Crystal	Method	Remark	Predicted Tauc gap [eV]
amorphous Hf61Sb25B14 oxide	ML-r²SCAN with HSE06's shift	a learned potential made the glass; this method failed a lab check	4.5
amorphous Nb50Sr34Si16 oxide	ML-r²SCAN with HSE06's shift	a learned potential made the glass; this method failed a lab check	4.6
Te₀.₄₆Pb₀.₂₇W₀.₂₇Ox glass	ML-r²SCAN with HSE06's shift	a learned potential made the glass; this method failed a lab check	3.7
silicon barium oxynitride glass (Si₀.₉₆Ba₀.₀₄O₀.₉₈N₀.₆₅₃)	ML-r²SCAN with HSE06's shift	a learned potential made the glass; this method failed a lab check	5.2
amorphous Fe97N3 oxide	ML-r²SCAN with HSE06's shift	a learned potential made the glass; this method failed a lab check	3.8
Ge₀.₅₂Sb₀.₂₇Te₀.₁₁As₀.₁ glass	ML-r²SCAN with HSE06's shift	a learned potential made the glass; this method failed a lab check	0.3
amorphous Sb35Ge20Se21S24	ML-r²SCAN with HSE06's shift	a learned potential made the glass; this method failed a lab check	0.8
Si₀.₇₇Zn₀.₁₈Ti₀.₀₅Ox glass	ML-r²SCAN with HSE06's shift	a learned potential made the glass; this method failed a lab check	4.8
Hf₀.₅₇Al₀.₃₅Pb₀.₀₈Ox glass	ML-r²SCAN with HSE06's shift	a learned potential made the glass; this method failed a lab check	4.8
Te₀.₆₇La₀.₂₃Al₀.₁Ox glass	ML-r²SCAN with HSE06's shift	a learned potential made the glass; this method failed a lab check	3.8
strontium lutetium lanthanum oxynitride glass (Sr₀.₈₇Lu₀.₀₉La₀.₀₄O₀.₄₂₆N₀.₄₂₆)	ML-r²SCAN with HSE06's shift	a learned potential made the glass; this method failed a lab check	2.3
silicon yttrium aluminum oxynitride glass (Si₀.₆₁Y₀.₂₁Al₀.₁₈O₁.₄₉₈N₀.₂₀₄)	ML-r²SCAN with HSE06's shift	a learned potential made the glass; this method failed a lab check	5.7
Sb₀.₈₃Se₀.₁₂In₀.₀₅ glass	ML-r²SCAN with HSE06's shift	a learned potential made the glass; this method failed a lab check	0.3
a-Ge–Si–As–Se (14 at.% Ge, 37 at.% Si, 6 at.% As and 43 at.% Se)	ML-r²SCAN with HSE06's shift	a learned potential made the glass; this method failed a lab check	1.5
Zr₀.₉₅Mg₀.₀₅Ox glass	ML-r²SCAN with HSE06's shift	a learned potential made the glass; this method failed a lab check	5.1
amorphous Ge62Ti38 oxide	ML-r²SCAN with HSE06's shift	a learned potential made the glass; this method failed a lab check	4.6
La₀.₄₃Hf₀.₂₄Ta₀.₂₂Ti₀.₁₁Ox glass	ML-r²SCAN with HSE06's shift	a learned potential made the glass; this method failed a lab check	4.8
TeSiOx glass (Te:Si = 68:32)	ML-r²SCAN with HSE06's shift	a learned potential made the glass; this method failed a lab check	3.7
Ta₀.₄₇Ti₀.₃₁Al₀.₂₂Ox glass	ML-r²SCAN with HSE06's shift	a learned potential made the glass; this method failed a lab check	4.4
amorphous Mo73Al27 oxide	ML-r²SCAN with HSE06's shift	a learned potential made the glass; this method failed a lab check	4.1
Si₀.₄₄Se₀.₃₆As₀.₁₁S₀.₀₉ glass	ML-r²SCAN with HSE06's shift	a learned potential made the glass; this method failed a lab check	2.0
zirconium hafnium oxynitride glass (Zr₀.₅₄Hf₀.₄₆O₁.₆₀₇N₀.₂₆₂)	ML-r²SCAN with HSE06's shift	a learned potential made the glass; this method failed a lab check	3.9
amorphous Ir84Zr16 oxynitride with 76% N	ML-r²SCAN with HSE06's shift	a learned potential made the glass; this method failed a lab check	2.6
Ge₀.₄₇Ga₀.₃₁In₀.₁₁Zn₀.₁₁Ox glass	ML-r²SCAN with HSE06's shift	a learned potential made the glass; this method failed a lab check	3.4
In₀.₅₉Sn₀.₂₈W₀.₁₃Ox glass	ML-r²SCAN with HSE06's shift	a learned potential made the glass; this method failed a lab check	2.9
amorphous Si53Y47 oxynitride with 57% N	ML-r²SCAN with HSE06's shift	a learned potential made the glass; this method failed a lab check	4.1
Si₀.₆₅B₀.₁₉Al₀.₁₆Ox glass	ML-r²SCAN with HSE06's shift	a learned potential made the glass; this method failed a lab check	7.4
Si₀.₈₆Hf₀.₀₉Al₀.₀₅Ox glass	ML-r²SCAN with HSE06's shift	a learned potential made the glass; this method failed a lab check	6.6
TiHfOx glass (Ti:Hf = 52:48)	ML-r²SCAN with HSE06's shift	a learned potential made the glass; this method failed a lab check	4.2
amorphous Mg37In33Al30 oxide	ML-r²SCAN with HSE06's shift	a learned potential made the glass; this method failed a lab check	3.3
Sn₀.₃₈S₀.₃₃Y₀.₁₇Ga₀.₁₂ glass	ML-r²SCAN with HSE06's shift	a learned potential made the glass; this method failed a lab check	1.0
silicon boron aluminum oxynitride glass (Si₀.₆₄B₀.₂₉Al₀.₀₇O₀.₅₉₃N₀.₈₁₈)	ML-r²SCAN with HSE06's shift	a learned potential made the glass; this method failed a lab check	4.9